Estimated by a model fitted to DFT

cubic PrH2 (110)/orthorhombic Ge2ON2 (110) interface; estimated r2SCAN+rVV10 (remark: this method failed a lab check: work of separation); ideal work of separation 2.44 J/m²
cubic TiC (100)/trigonal CdAs2O6 (10-10) interface; estimated r2SCAN+rVV10 (remark: this method failed a lab check: work of separation); ideal work of separation 2.06 J/m²
orthorhombic YSi (111)/cubic CaTe (100) interface; estimated r2SCAN+rVV10 (remark: this method failed a lab check: work of separation); ideal work of separation 0.84 J/m²
body-centered cubic Na (100)/1:2 ordered perovskite Ba3MgNb2O9 (10-12) interface; estimated r2SCAN+rVV10 (remark: this method failed a lab check: work of separation); ideal work of separation 0.66 J/m²
hexagonal Nb3Se4 (10-10)/FeSi-type PdGa (110) interface; estimated r2SCAN+rVV10; ideal work of separation 1.55 J/m²
cubic La (110)/cubic LuNiSb (110) interface; estimated r2SCAN+rVV10 (remark: this method failed a lab check: work of separation); ideal work of separation 2.13 J/m²
Pm-3m SrMg(100) on R-3m GaGeTe(0001); estimated r2SCAN+rVV10 (remark: this method failed a lab check: work of separation); ideal work of separation 1.14 J/m²
cubic RuAl (100)/cubic VFeSb (110) interface; estimated r2SCAN+rVV10 (remark: this method failed a lab check: work of separation); ideal work of separation 4.48 J/m²
L12 ScRh3 (110)/B3 AlSb (110) interface; estimated r2SCAN+rVV10 (remark: this method failed a lab check: work of separation); ideal work of separation 2.9 J/m²
body-centered cubic V (100)/rhombohedral LaAlO3 (01-12) interface; estimated r2SCAN+rVV10 (remark: this method failed a lab check: work of separation); ideal work of separation 1.7 J/m²
tetragonal Mo2B (101)/orthorhombic NbB (001) interface; estimated r2SCAN+rVV10; ideal work of separation 5.18 J/m²
orthorhombic Ti6Ge5 (011)/hexagonal Tc (10-10) interface; estimated r2SCAN+rVV10; ideal work of separation 4.32 J/m²